| compound | space group | method | remark | predicted band-gap energy [eV] |
|---|---|---|---|---|
| indium molybdenum oxide (In6MoO12) | I-42d, No. 122 | an ML model of an optimally tuned hybrid with spin-orbit coupling | - | 3.55 |
| hafnium iridium nitride (HfIr7N16) | P1, No. 1 | ML-HSE | - | 0.00 |
| NaPrGeTeS2 | P3m1, No. 156 | ML-HSE | 4f levels left out | 1.74 |
| Hf2PoO6 | P-1, No. 2 | ML-HSE | - | 4.17 |
| ordered Li3Te0.5S1.5 | R-3, No. 148 | ML-HSE | - | 2.26 |
| ordered TaTe0.25S1.75 | P63mc, No. 186 | ML-HSE | - | 0.00 |
| MgGe4O5 | I4/m, No. 87 | ML-G0W0 with spin-orbit coupling | - | 2.49 |
| Zn3Si3Ge2As8 | C222, No. 21 | ML-HSE | - | 0.85 |
| barium niobium oxide (Ba2Nb3O9) | P222, No. 16 | ML-HSE | - | 0.00 |
| rubidium thallium zinc bromide (RbTl2ZnBr5) | I4/mcm, No. 140 | ML-HSE | - | 3.73 |
| PO2 | Imm2 | ML-HSE | - | 6.03 |
| magnesium tin selenide (MgSn2Se5) | Pnma, No. 62 | ML-DD-RSH-CAM with spin-orbit coupling | - | 1.45 |
| RbBa2Sr2Mg2H5S4 | I4/mmm, No. 139 | ML-DD-RSH-CAM with spin-orbit coupling | - | 4.25 |
| rubidium thallium cerium chloride (RbTlCeCl6) | P-31c, No. 163 | ML-HSE | - | 2.31 |
| RaV2OTe2 | I4/mmm | ML-HSE | - | 1.17 |
| potassium cadmium neptunium oxide (K4CdNp3O12) | Im-3m, No. 229 | ML-HSE | - | 3.49 |
| RhNiSe | Pca21 | ML-G0W0 with spin-orbit coupling | - | 0.20 |
| sodium cobalt palladium oxide (NaCoPdO4) | Imma, No. 74 | ML-HSE | - | 2.76 |
| NaHf21NbPd3O51 | P212121 | ML-HSE | - | 3.35 |
| silver zinc indium sulfide (Ag2ZnIn2S5) | C2221, No. 20 | ML-GW (G₀W₀@r²SCAN) | - | 1.71 |
| rubidium potassium magnesium iodide (Rb2KMg2I7) | I4/mmm, No. 139 | ML-HSE | - | 3.61 |
| hafnium antimonide (HfSb2) | P4/nmm, No. 129 | ML-HSE | - | 0.00 |
| palladium tin telluride (PdSnTe) | P213, No. 198 | an ML model of an optimally tuned hybrid with spin-orbit coupling | - | 0.12 |
| gallium titanium oxide (Ga2TiO2) | Cm, No. 8 | ML-HSE | - | 0.00 |